Estimates, from a fitted model

# ML-estimated Debye temperature Θ_D [kelvins]; ML-estimated isotropic shear modulus [GPa]
ordered Al1.25In0.75O3 (Ia-3d) = 627 97
Mg2V = 389 34.9
LuCuSb2 = 202 27.4
BaTi1.6Cd0.4As2O = 246 35.6
CoBr = 168 11.9
KDyO2 = 395 55
CsSrAs (P4/nmm) = 146 9.1
Hf4Co7O6 = 409 92